Sr<sub>5</sub>Ti<sub>6</sub>Sn<sub>44</sub>Pd<sub>2</sub> (F-43m, cubic) / ML-DFT-r2SCAN / phonon-limited resistivity at 300 K 191 μΩ cm
Y<sub>5</sub>RhAu<sub>2</sub> (P4/mmm, tetragonal) / ML-DFT-r2SCAN / phonon-limited resistivity at 300 K 73 μΩ cm